{"formula": "Ra4Sr2Lu3Sb3O18", "sg": "No. 1", "xc": "ML-r2SCAN", "average electron effective mass [m₀]": 0.4}
{"formula": "magnesium indium zirconium nitride MgInZrN3", "sg": "No. 4", "case": "(010) surface plane", "xc": "ML-r2SCAN", "ionisation energy [eV]": 4.7}